{"compound": "trigonal Ca5V4O15", "space_group": "P-3m1", "method": "ML-DFT-HSE06", "birefringence": 0.038}
{"compound": "trigonal samarium oxysulfide", "space_group": "P-3m1", "system": "300 K", "method": "ML-DFT-r2SCAN", "lattice thermal conductivity (c) [W/(m K)]": 11.7}